Among its properties, O$_{11}$Se$_{2}$V$_{2}$ has an ML-estimated band gap of 1.66 eV.